Estimated by a model fitted to DFT

{"formula": "Zr3Al3C5(0001) (P6_3/mmc) on HfN(100) (Fm-3m)", "xc": "estimated r²SCAN+rVV10", "work of separation [J/m²]": 1.86}
{"formula": "LaMg(100) (Pm-3m) on BaTiO3(010) (Amm2)", "xc": "estimated r²SCAN+rVV10", "remark": "this method failed a lab check: work of separation", "work of separation [J/m²]": 1.8}
{"formula": "LaRu2(110) (Fd-3m) on Ga2AsP(100) (P-4m2) [zincblende (110)]", "xc": "estimated r²SCAN+rVV10", "remark": "this method failed a lab check: work of separation", "work of separation [J/m²]": 2.62}
{"formula": "LaPt2(100) (Fd-3m) on Zr3Si(100) (P4_2/n)", "xc": "estimated r²SCAN+rVV10", "work of separation [J/m²]": 3.44}
{"formula": "ZrB2(10-11) (P6/mmm) on ZrO2(111) (Fm-3m)", "xc": "estimated r²SCAN+rVV10", "remark": "this method failed a lab check: work of separation", "work of separation [J/m²]": 1.58}
{"formula": "Rb2SnCl6(100) (Fm-3m) on RbSmSe2(0001) (R-3m)", "xc": "estimated r²SCAN+rVV10", "work of separation [J/m²]": 0.45}
{"formula": "PtIn2(110) (Fm-3m) on TiSb2(101) (I4/mcm)", "xc": "estimated r²SCAN+rVV10", "work of separation [J/m²]": 1.66}
{"formula": "Pt2B(0001) (P6_3/mmc) on NbN(10-11) (P-6m2)", "xc": "estimated r²SCAN+rVV10", "work of separation [J/m²]": 4.09}
{"formula": "film of Bi(0001) on Ta3N5(011)", "xc": "estimated r²SCAN+rVV10", "remark": "this method failed its lab check", "work of separation [J/m²]": 0.64}
{"formula": "P6/mmm ThNi2(0001) on P-3m1 Mg3Sb2(10-11)", "xc": "estimated r²SCAN+rVV10", "remark": "this method failed a lab check: work of separation", "work of separation [J/m²]": 2}
{"formula": "TaNi3(100) (Pmmn) on Ti(10-11) (P6_3/mmc)", "xc": "estimated r²SCAN+rVV10", "work of separation [J/m²]": 4.65}
{"formula": "NbN(10-12) (P-6m2) on V8N(100) (P4_2/mnm)", "xc": "estimated r²SCAN+rVV10", "work of separation [J/m²]": 5.15}
{"formula": "MoP(10-10) (P-6m2) on Ba2PbO4(110) (I4/mmm)", "xc": "estimated r²SCAN+rVV10", "remark": "this method failed a lab check: work of separation", "work of separation [J/m²]": 1.72}
{"formula": "DyH2(111) (Fm-3m) on InSe(0001) (R3m)", "xc": "estimated r²SCAN+rVV10", "remark": "this method failed a lab check: work of separation", "work of separation [J/m²]": 0.77}
{"formula": "Co2MnGa(110) (Fm-3m) on PtCoO2(01-12) (R-3m)", "xc": "estimated r²SCAN+rVV10", "work of separation [J/m²]": 2.89}
{"formula": "F-43m BN(110) on Fm-3m KI(100)", "xc": "estimated r²SCAN+rVV10", "work of separation [J/m²]": 0.31}
{"formula": "Ba2Nb5O9(001) (P4/mmm) on YF3(010) (Pnma)", "xc": "estimated r²SCAN+rVV10", "remark": "this method failed a lab check: work of separation", "work of separation [J/m²]": 0.81}
{"formula": "Sr2ZnN2(001) (I4/mmm) on CaCl2(110) (Pnnm)", "xc": "estimated r²SCAN+rVV10", "work of separation [J/m²]": 0.36}
{"formula": "V2AlC(0001) (P6_3/mmc) on Ni2Ge(100) (Pnma)", "xc": "estimated r²SCAN+rVV10", "work of separation [J/m²]": 4.22}
{"formula": "Pd3Te2(110) (Cmcm) on TlInSe2(100) (I4/mcm)", "xc": "estimated r²SCAN+rVV10", "remark": "this method failed a lab check: work of separation", "work of separation [J/m²]": 0.7}
{"formula": "P-6m2 NbN(10-11) on F-43m AlAs(110)", "xc": "estimated r²SCAN+rVV10", "remark": "this method failed a lab check: work of separation", "work of separation [J/m²]": 2.32}
{"formula": "YSi2(10-10) (P6/mmm) on CaZrO3(001) (Pnma)", "xc": "estimated r²SCAN+rVV10", "remark": "this method failed a lab check: work of separation", "work of separation [J/m²]": 1.07}
{"formula": "Nb3Pt(100) (Pm-3n) on Cu3Au(100) (Pm-3m)", "xc": "estimated r²SCAN+rVV10", "work of separation [J/m²]": 4.21}
{"formula": "HfSi2(001) (Cmcm) on Ag(100) (Fm-3m)", "xc": "estimated r²SCAN+rVV10", "work of separation [J/m²]": 2.01}